Surrogate-model predictions (not simulated directly):

glassy W25.2Mg8O33.4N33.4; ML-r2SCAN+rVV10 (remark: a learned potential made the glass); density ρ 7.32 g/cc
amorphous Si43Al42Co15 oxynitride with 34% N; ML-r2SCAN+rVV10 (remark: a learned potential made the glass); density ρ 3.20 g/cc
glassy Si20.5B12.9Bi2.5O64.1; ML-r2SCAN+rVV10 (remark: a learned potential made the glass); density ρ 2.54 g/cc
amorphous P38Zr20Se42; ML-r2SCAN+rVV10 (remark: a learned potential made the glass); density ρ 4.24 g/cc
amorphous Cu60Si26B14; ML-DFT-r2SCAN (remark: a learned potential made the glass); density ρ 6.55 g/cc
amorphous In86Zn8Cr6 oxide; ML-r2SCAN+rVV10 (remark: a learned potential made the glass); density ρ 6.70 g/cc
glassy Ta16.9Nb10.2Y2O70.8; ML-r2SCAN+rVV10 (remark: a learned potential made the glass); density ρ 6.19 g/cc
glassy magnesium-germanium-sulfur (20 at.% Mg, 24 at.% Ge and 56 at.% S); ML-r2SCAN+rVV10 (remark: a learned potential made the glass); density ρ 2.97 g/cc